# ML estimates for real and hypothetical materials

Calculations on the Cu3Au(111)/Mo-terminated tungsten carbide-structured molybdenum monocarbide (0001) interface with ML-r2SCAN+rVV10 (remark: this method failed a lab check) yield an interface separation energy of 3.79 J/m2.
Calculations on the CuZn(110)/titanium disilicide (001) (C49 type) interface with ML-r2SCAN+rVV10 (remark: this method failed a lab check) yield an interface separation energy of 2.65 J/m2.